Compound, Symmetry, Case, Theory, Remark, Result
Mg2Be2CoTeO8, "Pm, monoclinic", -, ML-r2SCAN+U, -, effective hole mass 9.9 m_0
platinum diphosphide, "Pa-3, cubic", "Si dopant on a P site (SiP), Δμ at the growth limit of lowest defect ΔHf", ML-r2SCAN with HSE06 band edges, further charges may be stable, midgap formation energy 0.01 eV
a-TeO2-Nb2O5 (molar ratio 81.7:18.3), -, -, ML-r2SCAN with HSE06's shift, a learned potential made the glass; this method failed a lab check, predicted Tauc-plot optical bandgap 3.57 eV
"K0.5Na0.5Nb0.75Sb0.25O3/BiAl0.25Sc0.75O3 heterostructure, pseudomorphic on SrZrO3(001)", -, -, an ML model of a dielectric-dependent hybrid with spin–orbit coupling, this method failed a lab check, conduction band discontinuity ΔEc (positive if higher in BiAl0.25Sc0.75O3) 0.86 eV
La2Cu7Ga3, "P2/m, monoclinic", (001) surface, ML-RPBE, -, energy of carbon adsorption with the revised Perdew–Burke–Ernzerhof (RPBE) functional 2.63 eV
YNi7O12, "P4_2/mnm, tetragonal", -, ML-r²SCAN, -, enthalpy of formation -1.40 eV per atom
Pt2Si in contact with c-BN(001), -, -, ML-r2SCAN with HSE06 band edges, this method failed a lab check, barrier height ΦBn 3.29 eV
CdGeSe2, "P4/mmm, tetragonal", -, ML-HSE06, -, predicted energy band gap 0.00 eV
hexagonal NiSb(10-11) deposited on tetragonal BaZrN2(001), -, -, ML-r2SCAN+rVV10 with HSE06 band edges, this method failed a lab check, barrier height ΦBn 0.59 eV
zinc diphosphate, "C2/m, monoclinic", -, ML-r2SCAN+U, -, enthalpy of formation -2.25 eV per atom
Ca5Ga4, C2/m, (001) surface, ML-r²SCAN, -, γ_surf 0.64 J/m²
a-Se64Ge18Te18, -, -, ML-r²SCAN, a learned potential made the glass, static dielectric constant 11.3
CoCu3AsPd7, "P2/m, monoclinic", "interchange of one Co atom and one Pd atom, charge: 0", ML-r²SCAN, -, site-exchange energy for two neighboring atoms 0.14 eV
"β-Al1.5Ga0.5O3/β-Fe0.75In0.25LuO3 heterostructure, pseudomorphic on β-Ga2O3(001)", -, -, an ML model of a dielectric-dependent hybrid with spin–orbit coupling, this method failed a lab check, valence band discontinuity ΔEv (positive if higher in β-Al1.5Ga0.5O3) -0.87 eV
Nb2TcB2, P4/mbm, -, ML-r²SCAN, -, G-modulus 193 GPa
TlNdSe2, "R-3m, rhombohedral", -, ML-r²SCAN, -, electronic contribution to the dielectric constant from r2SCAN 7.46
"GaN/In0.25Al0.125Ga0.625N heterostructure, pseudomorphic on Al0.375Ga0.625N(10−10)", -, -, ML-HSE06 with spin–orbit coupling, this method failed a lab check, conduction band discontinuity ΔEc (positive if higher in In0.25Al0.125Ga0.625N) -0.51 eV
CaMg2Bi2, P-3m1, Li on Mg's site, ML-HSE06, further charges may be stable, (0/1-) level relative to the valence band maximum 0.00 eV
Bi2Sc4O9, "P1, triclinic", -, ML-r2SCANh, -, static relative permittivity 19.5
zinc telluride, "F-43m, cubic", Rh dopant on a Zn site (RhZn), ML-r2SCAN+rVV10 with HSE06 band edges, further charges may be stable, (1+/0) level relative to the valence band maximum 0.28 eV
BaAgAlZn2, "I-4m2, tetragonal", -, ML-r²SCAN, -, enthalpy of formation -0.20 eV per atom
Cd0.1875Mg0.8125S/Si on GaAs(110), -, -, ML-HSE06 with spin–orbit coupling, this method failed a lab check, valence band discontinuity ΔEv (positive if higher in Cd0.1875Mg0.8125S) -2.16 eV
amorphous Cr38Fe32B30 alloy, -, -, ML-r²SCAN, a learned potential made the glass, density 6.86 g/cm³
CsBiOF4, "Pmma, orthorhombic", -, ML-r²SCAN, without LO-TO splitting, top zone-centre optical mode 944 cm-1